At the ML-r2SCAN+rVV10 level, C3H3CsBr2O3S (P21/c, #14) shows a CBM effective mass of 4.5 m_e.

At the ML-r2SCAN level, Al2Pt3 (11-20) (R-3m, #166) shows an E_surf of 1.54 J/m^2.

At the ML-PBEsol level, Cu2GaAl (Fm-3m) shows a ρ(300 K) of 7.0 μΩ cm.

According to ML-r2SCAN, zirconium monosilicide (110) (Pnma, #62) has a vacuum work function of 3.64 eV.

According to ML-r2SCAN+U, AuZnF5 (P-1, #2) has a B_0 of 36.7 GPa.

According to ML-r2SCAN, the tin–niobium anti-site defect pair in Nb2SnO7 (P21/c, #14) (charge: 0) has an antisite pair formation energy (nearby sites) of 0.55 eV.

According to ML-r2SCAN, the (012) surface of Ti28N33 (Fmmm) has an E_surf of 1.54 J/m^2.

According to ML-r2SCAN, ZrOs on top of β-Ga2O3(100) has an interfacial energy σ of -1.89 J/m^2.